# A fitted model's guesses for materials that may not exist

With ML-r2SCAN+rVV10, we obtain for MoC(101̄1) with an Ag(111) overlayer (remark: this method failed a lab check) an angle of contact of 27 degrees. Calculations on YTaO₄(010) with an In(101) overlayer with ML-r2SCAN+rVV10 (remark: this method failed a lab check) yield an angle of contact of 104 degrees. With ML-r2SCAN+rVV10, we obtain for IrO₂(110) with an Ir(001) overlayer (remark: this method failed a lab check) an angle of contact of 101 degrees. With ML-r2SCAN+rVV10, we obtain for TiSi(001) with a CuZn(110) overlayer (remark: this method failed a lab check) an angle of contact of 48 degrees. Calculations on WSi₂(110) with a Cu₃Au(111) overlayer with ML-r2SCAN+rVV10 (remark: this method failed a lab check) yield an angle of contact of 30 degrees. Calculations on NaTaO₃(001) with a Cd(0001) overlayer with ML-r2SCAN+rVV10 (remark: this method failed a lab check) yield an angle of contact of 88 degrees. Calculations on TaB(111) with a Co(0001) overlayer with ML-r2SCAN+rVV10 (remark: this method failed a lab check) yield an angle of contact of 33 degrees. Calculations on Rh(111) on TiSi-ended Ti5Si3(0001) (Mn5Si3 structure) with ML-r2SCAN+rVV10 (remark: this method failed a lab check) yield an angle of contact of 17 degrees.